* TiCu/GaAs(110) Schottky contact: ML-r2SCAN with HSE06 band edges (remark: this method failed a lab check) electron barrier 0.5 eV
* TaN/Ge(100) Schottky contact: ML-r2SCAN with HSE06 band edges (remark: this method failed a lab check) electron barrier 0.7 eV
* WGe2 on Si(110): ML-r2SCAN with HSE06 band edges (remark: this method failed a lab check) electron barrier 0.5 eV
* GdSi2/CdTe(001) Schottky contact: ML-r2SCAN with HSE06 band edges (remark: this method failed a lab check; 4f levels left out) electron barrier 0.2 eV